However they are worded, all statements below give machine-learned estimates of the named method's results, not calculations or measurements. Some random noise has been added.

Density functional theory with surrogate HSE06 hybrid DFT puts the binding energy of the complex (isolated defects minus complex) for neutral defects for the (Re_B–Nb_B) defect complex in boron nitride (F-43m) at 1.1 eV.
We report the surrogate HSE06 hybrid DFT association energy (neutral pair from neutral constituents, isolated defects minus complex) for Al on Ge's site next to H on Si's site in zinc-blende SiGe (F-43m, an ordered alloy) as 1.0 eV.
For Cd on a lattice site neighboring Hf at an interstitial site in germanium, surrogate HSE06 hybrid DFT gives the complex binding energy (neutral defects, > 0 is attractive) as 1.9 eV.
With surrogate r2SCAN+rVV10, the relaxed film-substrate work of separation for NiAl(110) on N-terminated Ta₂N(-12-11) (ε-Fe2N type) with boron impurities at 8.8e14 cm⁻² trapped beneath the film (remark: this method has passed no lab check, and failed one on pairs that react) is 3.62 J/m^2.
When an overlayer of Rh(111) on ThO₂(111) (fluorite type) with a sheet density of 9.2e14 hydrogen atoms per cm² at the buried interface (remark: this method failed a lab check: a work of adhesion's change between two substrates) is treated with surrogate r2SCAN+rVV10, the impurity-modified work of separation is 0.8 J/m^2.
The interfacial segregation energy (energy at the preferred interface site, taking the semiconductor interior as zero) for the Te_Si substitutional defect at the interface between Pt₂Sn₃ (relaxed from COD 1522860) and Si(111) (remark: an idealized interface), according to surrogate r2SCAN meta-GGA, is -1.1 eV.
Surrogate HSE06 hybrid DFT | the S-N pair (Sᵢ–Nᵢ) in beta-silicon nitride | binding energy (positive if they attract) (between neutral defects) | 3.74 eV
The interfacial work of separation obtained with surrogate r2SCAN meta-GGA for a film of Sr(111) on Ta₂C(01-11) (anti-CdI2 type) with an amount of titanium equivalent to 3/4 ML at the interface (remark: not checked against measurements) is 1.6 J/m^2.
Within the surrogate r2SCAN+rVV10 approximation, the relaxed separation work (lower of the values for leaving the impurity on the film or on the substrate) for the V(110)/NiSi₂(110) (fluorite type) junction incorporating chlorine impurities at 3.7e14 cm⁻² (remark: this method has passed no lab check, and failed one on pairs that react) takes the value 1.7 J/m^2.
